Within ML-DD-RSH-CAM, an Ag-on-Mn antisite defect in SnMnAg2Se4 (I-42m) (remark: further charges may be stable) is found to have a transition level above valence band (+1/0) of 0.22 eV.

Within ML-DFT-r2SCAN, amorphous Ni0.62Zr0.38 alloy (remark: a learned potential made the glass; the modulus is about 15% above a fully relaxed glass's) is found to have a Young's modulus of 100 GPa.

Within ML-r2SCAN with HSE06 band edges, a Fe monovacancy in lanthanum ferrite (Pnma) (remark: further charges may be stable) is found to have a transition level above valence band (+1/0) of 1.07 eV.

An Al monovacancy in AlBeAsS (P1) (in the growth that favours it most) was studied in ML-r2SCAN with HSE06 band edges (remark: further charges may be stable), where its formation energy with Fermi level in mid gap equals 2.91 eV.

a-Ge0.76N0.11O0.08H0.05 (ρ = 2.040 g/cm³) was studied in ML-r2SCAN+rVV10 (remark: a learned potential made the glass), where its Young's modulus equals 79 GPa.

Within ML-B3LYP, FeTeO3 (Pnma) is found to have a static dielectric constant of 18.5.

AlAsO4 (I-4) was studied in ML-DFT-r2SCAN, where its static dielectric constant equals 4.02.

ZrSc3P3 (P213) was studied in ML-DFT-r2SCAN, where its predicted band gap equals 0.00 eV.

the interface of AlGaAs (12.5% Al) with ZnMgSe (93.75% Zn) on Al0.625Ga0.375As(001) was studied in ML-HSE06+SOC (remark: this method failed a lab check), where its hole barrier from the first layer into the second equals 0.91 eV.

Within ML-DFT-r2SCAN, Pt4La2GeAs3 (P-4m2) is found to have a formation energy of -1.00 eV/atom.

Within ML-DFT-r2SCAN, amorphous Fe0.63Ni0.07B0.17C0.13 alloy (remark: a learned potential made the glass) is found to have a formation energy of 0.12 eV/atom.

Within ML-DFT-r2SCAN, PbLi2GeO4 (I-42m) is found to have an electronic permittivity of 4.20.